{"compound": "Rb₃Mg₂F₇", "space_group": "I4/mmm", "system": "Mg on the Rb site, in the growth environment that most promotes this defect", "method": "ML-r2SCAN with HSE06 band edges", "remark": "further charges may be stable", "formation energy (EF = Eg/2) [eV]": -0.08}